Surrogate-model predictions for materials that may not exist (not first-principles results):

Calculations on orthorhombic BrO2SbSr (space group Cmcm) with ML-HSE06 hybrid DFT yield an estimated band gap of 3.99 eV.

Calculations on the (0001) trigonal CaO6Os2 surface (space group P-31m) with ML-r2SCAN meta-GGA yield an ionization potential of 5.50 eV.

Calculations on the Ga0.125Al0.875P/Al0.1875Ga0.8125As0.375P0.625 heterojunction, (001) orientation, at the in-plane lattice constant of GaP0.0625Sb0.9375 with ML-HSE06 + spin-orbit coupling (remark: this method failed a lab check) yield a valence band discontinuity ΔEv (positive if higher in Al0.875Ga0.125P) of -0.43 eV.

Calculations on tetragonal AlGd3O (space group P4/mbm) with ML-r2SCAN meta-GGA yield a free-carrier plasma frequency of 2.41 eV.

With ML-r2SCAN meta-GGA, we obtain for La3Si3Bi9Sb2S30 (space group Pnma) a me* of 1.28 m_0.

Calculations on a B dopant on a Si site in monoclinic Se2Si (space group P21/c) with ML-r2SCAN+rVV10 with HSE06 band edges (remark: further charges may be stable) yield a (+1/0) level relative to the valence band maximum of 0.59 eV.

Calculations on the Mg0.0625Cd0.9375S/ZnS0.625Se0.0625Te0.3125 heterojunction, (001) orientation, at the in-plane lattice constant of MgS0.75Te0.25 with ML-HSE06 + spin-orbit coupling (remark: this method failed a lab check) yield a conduction band discontinuity ΔEc (positive if higher in ZnS0.625Se0.0625Te0.3125) of 0.71 eV.

With ML-HSE06 hybrid DFT, we obtain for the (102) surface of LaGeS3 (space group P21/c) (from the bulk band edges) an ionization potential of 5.90 eV.

With ML-r2SCAN with HSE06's shift, we obtain for a-Se49Ta27Al24 (remark: a learned potential made the glass; this method failed a lab check) an estimated Eg (Tauc) of 2.22 eV.

With ML-r2SCAN meta-GGA, we obtain for crystalline Ag3W/HfSiO4, with 2 interfacial O atoms per nm² (remark: a learned potential made the glass) a work of separation with slabs frozen at the interface geometry of 1.19 J/m².

Calculations on the La–Cu exchange defect in orthorhombic CuLaO3 (space group Pnma) (charge: 0) with ML-r2SCAN+U yield a site-exchange energy for two neighboring atoms of 4.11 eV.

With ML-r2SCAN+D4, we obtain for rhombohedral AgCa2S4 (space group R-3m) a modulus of elasticity in shear of 15.1 GPa.